Please note that all values here are machine-learned estimates of the indicated method's results, not actual calculations or measurements. Some random noise has been added.

For the binding energy (neutral pair relative to its separate neutral parts, positive if bound) of Nb at a site normally held by Ge and the C interstitial in adjacent positions in the Ge lattice, estimated HSE06 yields about 2.5 eV.
[estimated r2SCAN] The interfacial dopant segregation energy for a single Pd interstitial at the interface that SiGe(001) forms with Cr3Si (remark: an idealized interface) is -1.41 eV.
In the estimated HSE06 description of a pair of adjacent defects in Ge (Fd-3m) comprising an extra Au atom between lattice sites and one Y atom in place of a host Ge atom (remark: all defects neutral), the defect-pair binding energy is about 2.9 eV.
The work of separation after relaxation for Sn(100) bonded to β-silicon nitride-type Si3N4(0001) with S at a dose of 1.1e15 cm^-2 in between (remark: not checked against measurements), according to estimated r2SCAN, is about 0.8 J/m2.
Modelling the Pt interstitial at the interface that Si(111) forms with Sr (remark: an idealized interface) with estimated r2SCAN, one finds that the interfacial segregation energy is -3.00 eV.
